Surrogate-model predictions

Q: What does ML-estimated HSE06 give for Mg substituting for Mo in the first coordination shell of the F_S substitutional defect in bulk 2H-MoS2 (remark: shallow levels aren't counted)?
A: The 0/-1 level relative to the VBM is 0.21 eV.

Q: What does estimated HSE06 give for a complex of substitutional Ge on the Al sublattice and interstitial Mn in w-AlN?
A: The binding energy for all-neutral constituents is 1.12 eV.

Q: What does estimated HSE06 give for substitutional As on the O site with an interstitial Na atom as its nearest neighbour in baddeleyite-type HfO2?
A: The pair binding energy at total charge +6 is -0.71 eV.

Q: What does estimated HSE06 give for the first-neighbour pair formed by S occupying one C site and Hf occupying one C site in 3C-SiC (remark: shallow levels aren't counted)?
A: The +4/+3 thermodynamic level (from VBM) is 0.02 eV.

Q: What does ML-r2SCAN give for the +3 state of substitutional As on the O sublattice diffusing with a O vacancy in Y3Al5O12 (garnet)?
A: The migration energy is 2.26 eV.

Task: estimate the ML-estimated HSE06 result for one Cu atom in place of a host Zr atom directly beside Ti substituting for Zr in monoclinic ZrO2 [P21/c] (remark: shallow levels aren't counted).
Answer: distance of the 0/-1 level below the conduction band 4.29 eV

Task: estimate the ML-estimated HSE06 result for a single Ag atom replacing Si directly beside a single O interstitial in zinc-blende SiGe (an ordered alloy).
Answer: binding energy of the pair in charge state 0 0.32 eV

Task: estimate the ML-HSE06 result for one Be atom in place of a host Zn atom adjacent to an interstitial Ni atom in wurtzite ZnO [P63mc] (remark: shallow levels aren't counted).
Answer: (+1/0) level measured from the valence band maximum 2.33 eV

Task: estimate the surrogate HSE06 result for a nearest-neighbor pair of a Li_i interstitial and zinc on the silicon site in beta-Si3N4 (remark: shallow levels aren't counted).
Answer: transition level above valence band (0/-1) 0.76 eV

Q: What does ML-HSE06 give for the Ag_W-Ti_W complex in bulk 2H-WS2?
A: The binding energy (positive if they attract) (Ag_W(0) + Ti_W(0) → Ag_W–Ti_W(0)) is 0.5 eV.

Q: What does estimated HSE06 give for a Fe atom at an interstitial site beside a Zr atom occupying an Al site in α-Al2O3?
A: The binding energy in the neutral charge state is 1.01 eV.

Task: estimate the estimated HSE06 result for W migration by the interstitial mechanism in CdTe [F-43m] (zinc-blende, charge 0).
Answer: energy barrier for diffusion (excluding formation) 1.01 eV

Task: estimate the estimated HSE06 result for substitutional Cu on the In site and one Mg atom in place of a host In atom on neighbouring sites in zinc-blende InP [F-43m] (remark: shallow levels aren't counted).
Answer: -1/-2 level, VBM-referenced 0.51 eV

Task: estimate the ML-HSE06 result for a nearest-neighbor pair of interstitial silicon and fluorine replacing a silicon atom in silicon.
Answer: binding energy (positive if they attract) (F_Si(0) + Si_i(0) → F_Si–Si_i(0)) 4.17 eV

Task: estimate the surrogate HSE06 result for the In_C-In_C pair in C [Fd-3m].
Answer: energy gain upon In_C(0) + In_C(0) → In_C–In_C(0) 3.48 eV

Task: estimate the surrogate HSE06 result for a Ga atom occupying an Y site next to an O interstitial in cubic Y2O3.
Answer: binding energy (positive if they attract) (between neutral defects) 0.5 eV

Task: estimate the ML-estimated HSE06 result for B on Si's site next to Te on O's site in zircon-type HfSiO4.
Answer: reaction energy gain for B_Si(-1) + Te_O(0) → B_Si–Te_O(-1) 1.13 eV

Task: estimate the ML-estimated HSE06 result for a nearest-neighbor pair of an extra, interstitial Mn atom and Ti at a Ga site in beta-Ga2O3 [C2/m].
Answer: binding energy of the pair in charge state 0 0.2 eV

Task: estimate the ML-predicted r2SCAN result for Ag on B moving with a neighbouring V_B [-1] in zinc-blende BAs.
Answer: migration barrier 3.81 eV

Q: What does ML-HSE06 give for the B_Sr-La_Sr complex in tetragonal SrTiO3 (remark: shallow levels aren't counted)?
A: The +3/+2 level below the conduction band minimum is 3.07 eV.

Task: estimate the ML-predicted HSE06 result for Hf at a site normally held by W and Fe on the W sublattice side by side in bulk 2H-WSe2.
Answer: pair binding energy (Fe_W(0) + Hf_W(0) → Fe_W–Hf_W(0)) 0.21 eV

Q: What does estimated HSE06 give for the Te_O-Cr_i complex in MgO [Fm-3m] (remark: shallow levels aren't counted)?
A: The (+2/+1) level measured from the valence band maximum is 3.26 eV.

Q: What does ML-estimated HSE06 give for N interstitial in the +3 charge state in YOF [R-3m] (rhombohedral)?
A: The migration barrier is 1.29 eV.

Q: What does ML-HSE06 give for germanium at a lanthanum site paired with substitutional tin on the lanthanum sublattice in hexagonal La2O3?
A: The pair binding energy for a Fermi level at the conduction band's bottom is -0.32 eV.